Surrogate-model predictions

Q: What does ML-predicted r2SCAN+rVV10 give for a NbTe2(20-1) [C2/m]/Bi2Te2S(0001) [R-3m] stack (remark: this method failed a lab check: work of separation)?
A: The W_sep is 0.28 J/m2.

Q: What does ML-predicted r2SCAN+rVV10 give for a CaWO4(001) [I41/a]/MgTi2O5(110) [Cmcm] stack?
A: The W_sep is 0.88 J/m2.

Q: What does ML-predicted r2SCAN+rVV10 give for an AuSn4(010) [Ccce]/IrO2(100) [P42/mnm] stack?
A: The W_sep is 1.99 J/m2.

Task: estimate the ML-predicted r2SCAN+rVV10 result for an IrAs3(110) [Im-3]/LiI(110) [Fm-3m] stack.
Answer: W_sep 0.76 J/m2

Q: What does ML-predicted r2SCAN+rVV10 give for a TiC(100) [Fm-3m]/CuGaO2(01-12) [R-3m] stack (remark: this method failed a lab check: work of separation)?
A: The W_sep is 1.8 J/m2.

Q: What does ML-predicted r2SCAN+rVV10 give for I4/mmm Hf3Te2(001) on P6222 TaGe2(10-11)?
A: The W_sep is 0.77 J/m2.

Task: estimate the ML-predicted r2SCAN+rVV10 result for a LaRu2(110) [Fd-3m]/LaCd(110) [Pm-3m] stack.
Answer: W_sep 2.91 J/m2

Task: estimate the ML-predicted r2SCAN+rVV10 result for a VB(010) [Cmcm]/AgInS2(110) [I-42d] stack (remark: this method failed a lab check: work of separation).
Answer: W_sep 2.5 J/m2

Q: What does ML-predicted r2SCAN+rVV10 give for a TlCl(100) [Pm-3m]/GaN(10-10) [P63mc] stack?
A: The W_sep is 0.47 J/m2.

Q: What does ML-predicted r2SCAN+rVV10 give for a Ni3Si(100) [Pm-3m]/NiTe2(0001) [P-3m1] stack?
A: The W_sep is 2.6 J/m2.

Q: What does ML-predicted r2SCAN+rVV10 give for a LaS(100) [Fm-3m]/Al(111) [Fm-3m] stack?
A: The W_sep is 1.22 J/m2.

Task: estimate the ML-predicted r2SCAN+rVV10 result for a LaRu2(100) [Fd-3m]/DyH2(110) [Fm-3m] stack.
Answer: W_sep 2.24 J/m2